Machine-learning estimates (not first-principles results):

Q: What does ML-DFT (r2SCAN) give for SrAs6Sn4 (P-6m2)?
A: The ω_p,min is 1.3 eV.

Task: estimate the ML-DFT (r2SCAN) result for Ag3RhSi4Sr2 (P-4m2).
Answer: ω_p,min 3.1 eV

Q: What does ML-DFT (r2SCAN) give for Ga4Ir2NiSr (R-3m)?
A: The ω_p,min is 1.9 eV.

Task: estimate the ML-DFT (r2SCAN) result for Hf4NiSi (P4/mcc).
Answer: ω_p,min 2.4 eV

Q: What does ML-r2SCAN+rVV10 give for Te2TlGa4 (P21/m)?
A: The ω_p,min is 1.5 eV.

Task: estimate the ML-DFT (r2SCAN) result for Fe2GaRu (I-4m2).
Answer: ω_p,min 3.8 eV

Task: estimate the ML-DFT (r2SCAN) result for Al5CoLa (P4/mmm).
Answer: ω_p,min 2.9 eV

Q: What does ML-DFT (r2SCAN) give for BaS4Y3 (R3)?
A: The ω_p,min is 3.2 eV.

Task: estimate the ML-DFT (r2SCAN) result for CaCoGe2Pd (I-4m2).
Answer: ω_p,min 3.1 eV

Q: What does ML-DFT (r2SCAN) give for La5Mg5Ni4ReY2 (Imm2)?
A: The ω_p,min is 1.7 eV.

Task: estimate the ML-DFT (r2SCAN) result for Al5Au4Zn (P4/mmm).
Answer: ω_p,min 6.2 eV

Task: estimate the ML-DFT (r2SCAN) result for Mg4CuZn (I422).
Answer: ω_p,min 6.5 eV